Within ML-r2SCAN, Ba2AsPO7 (space group Cm) is found to have an integrated molar absorption coefficient of the strongest IR band of 1100 km/mol.
Within ML-r2SCAN+rVV10 and r2SCAN, Ag2SiSe2S (space group Cmc21) is found to have an integrated molar absorption coefficient of the strongest IR band of 490 km/mol.
Within ML-r2SCAN, CoP8S15N7 (space group R-3m) is found to have an integrated molar absorption coefficient of the strongest IR band of 6639 km/mol.
Sc3Ge6N11 (space group #100) was studied in ML-r2SCAN, where its integrated molar absorption coefficient of the strongest IR band equals 4160 km/mol.
Within ML-r2SCAN+rVV10 and r2SCAN, MgZrAs2Se6 (space group R-3m) is found to have an integrated molar absorption coefficient of the strongest IR band of 2848 km/mol.
Rb2Cu2GeS4 (space group #13) was studied in ML-r2SCAN, where its integrated molar absorption coefficient of the strongest IR band equals 306 km/mol.
SrCaU2O8 (strontium calcium uranium oxide) (space group #194) was studied in ML-r2SCAN+U and HSE06, where its integrated molar absorption coefficient of the strongest IR band equals 4727 km/mol.
BaK2SiTe2S2 (space group #5) was studied in ML-r2SCAN+rVV10 and r2SCAN, where its integrated molar absorption coefficient of the strongest IR band equals 458 km/mol.
Mg2In2Te5 (space group R-3m) was studied in ML-r2SCAN+rVV10 and r2SCAN, where its integrated molar absorption coefficient of the strongest IR band equals 1008 km/mol.
Within ML-r2SCAN+rVV10 and r2SCAN, Ba3SnP3 (space group P21/c) is found to have an integrated molar absorption coefficient of the strongest IR band of 648 km/mol.
PdZrF8 (palladium zirconium fluoride) (space group #14) was studied in ML-r2SCAN+rVV10 and r2SCAN, where its integrated molar absorption coefficient of the strongest IR band equals 708 km/mol.
YV(As2O7)2 (space group #1) was studied in ML-r2SCAN+U and HSE06, where its integrated molar absorption coefficient of the strongest IR band equals 2645 km/mol.